Surrogate-model predictions

ML-predicted HSE06 hybrid DFT gives the C_i-Na_Zr complex in ordered Hf0.5Zr0.5O2 (space group Pc) (atomically ordered alloy) (remark: shallow levels aren't counted) a triple acceptor level (3-/2-) below Ec of 1.85 eV.

ML-HSE06 hybrid DFT gives the Sn_Si-Ag_Si complex in diamond cubic Si (space group Fd-3m) a pairing energy for (Ag_Si–Sn_Si)^1+ formed from Ag_Si^1+ + Sn_Si^0 (positive = bound) of 0.34 eV.